Estimated by a model fitted to DFT

| formula | system | functional | Eb (As_Si⁺¹ + Crᵢ⁰ -> (As_Si–Crᵢ)⁺¹, isolated defects minus complex) [eV] |
|---|---|---|---|
| 4H-SiC | As replacing Si adjacent to a Cr interstitial | surrogate HSE | 0.23 |